Estimated by a model fitted to DFT

a film of NbSi2 (0001) (P6222) on CuAl (10-1) (C2/m) was studied in surrogate r2SCAN+rVV10, where its work of separation equals 2.99 J/m².

P4/mcc TaTe4(110) on P21/m Pt6Si5(001) was studied in surrogate r2SCAN+rVV10, where its work of separation equals 1.07 J/m².